compound; symmetry; system; functional; result
(110)-oriented BeSnAs2 surface; #122; -; ML-RPBE; adsorption energy of H by RPBE -0.2 eV
(10-10)-oriented Cu9Zn surface; #174; -; an ML model of the study of adsorption in HSE06 (starting from r2SCAN's structures); adsorption energy of H by HSE06 -0.3 eV
(010)-oriented HoNiGe surface; #62; -; an ML model of the study of adsorption in HSE06+D4 (starting from r2SCAN's structures); adsorption energy of H by HSE06+D4 -1.0 eV
(131)-oriented In2Ir3Au surface; #65; -; an ML model of the study of adsorption in HSE06 (starting from r2SCAN's structures); adsorption energy of CO by HSE06 -2.4 eV
(201)-oriented tetragonal hafnium(IV) oxide surface; -; -; an ML model of the study of adsorption in HSE06+D4 (starting from r2SCAN's structures); adsorption energy of H by HSE06+D4 1.1 eV
Zr3CoIr; C2/m; (510) surface; an ML model of the study of adsorption in HSE06+D4 (starting from r2SCAN's structures); adsorption energy of H by HSE06+D4 -1.3 eV
Hf4LaN6; Cmcm; (130) surface; an ML model of the study of adsorption in HSE06 (starting from r2SCAN's structures); adsorption energy of CO by HSE06 -1.5 eV
(113)-oriented TaMn3Pd12 surface; #123; -; ML-RPBE; adsorption energy of OH by RPBE -0.7 eV
(100)-oriented NaBi surface; #198; -; an ML model of the study of adsorption in HSE06+D4 (starting from r2SCAN's structures); adsorption energy of H by HSE06+D4 0.4 eV
(102)-oriented chromium monosilicide surface; #10; -; an ML model of the study of adsorption in HSE06 (starting from r2SCAN's structures); adsorption energy of N by HSE06 -0.8 eV
Y5Ta3GaFeB; P4mm; (001) surface; ML-r²SCAN; adsorption energy of H by r2SCAN -0.8 eV
(010)-oriented ordered Hf0.5Ti0.5O2 surface; #8; -; an ML model of the study of adsorption in HSE06 (starting from r2SCAN's structures); adsorption energy of O by HSE06 2.8 eV